Fm3̄m TbAs(100) on a Pm3̄m Na₃OCl(110) substrate | ML-r²SCAN+rVV10 (remark: this method failed a lab check) | work of separation (WoS) 0.59 J m-2
hafnium nitride Hf₃N (No. 166) | ML-r2SCAN | formation energy from the elements -0.99 eV atom⁻¹
VPt deposited on Si(100) | ML-r2SCAN | interfacial energy σ 0.26 J m-2
gadolinium nickel boride GdNi₄B₄ (No. 137) | ML-r2SCAN | bulk elastic modulus 218 GPa
KAg₂PS₄ (No. 121) | ML-r2SCAN | electronic contribution to the dielectric constant from r2SCAN 5.35
Al0.25Ga0.75As0.6875P0.3125/AlAs on InP(001) | ML-HSE06 + SOC (remark: this method failed a lab check) | conduction band lineup (AlAs measured from Al₀.₂₅Ga₀.₇₅As₀.₆₈₇₅P₀.₃₁₂₅) 0.04 eV
ZrNbAs₈Pd₆ (No. 51) | ML-r2SCAN | estimated VBM–CBM gap 0.00 eV
amorphous Ti40La29Se16As15 | ML-r²SCAN+rVV10 (remark: a learned potential made the glass) | mass density (ρ) 5.66 g/cc
melt-quenched amorphous Nb₀.₆₃Si₀.₃₇O₂.₃₁ | ML-r²SCAN+rVV10 (remark: a learned potential made the glass) | modulus of elasticity 59 GPa
thallium barium neptunium sulfide Tl₃Ba₂NpS₆ (No. 12), (111̄) surface plane, from the bulk band edges | ML-HSE06 | IP 4.78 eV
scandium vanadium carbide Sc₂V₂C₃ (No. 12) | ML-r2SCAN | bulk elastic modulus 173 GPa
Y₂AlTeSeBr₃Cl₂ (No. 2) | ML-r2SCAN | modulus of rigidity 4.61 GPa
Y₆Zr₄In₂C₂N₃ (No. 139) | ML-r2SCAN | bulk elastic modulus 118 GPa
In0.1875Al0.8125As0.8125P0.1875/GaAs0.25P0.75 on GaAs(001) | ML-HSE06 + SOC (remark: this method failed a lab check) | valence band lineup (In₀.₁₈₇₅Al₀.₈₁₂₅As₀.₈₁₂₅P₀.₁₈₇₅ measured from GaAs₀.₂₅P₀.₇₅) -0.28 eV
P6̄2m TaN(101̄0) on a P4₂/mnm TiO₂(100) substrate | ML-r²SCAN+rVV10 (remark: this method failed a lab check) | work of separation (WoS) 2.71 J m-2
P6₃/mmc Ti₃AlC₂(0001)/R3̄c Ga₂O₃(0001) interface | ML-r²SCAN+rVV10 with HSE06 band edges (remark: this method failed a lab check) | Ec − EF at the interface 0.08 eV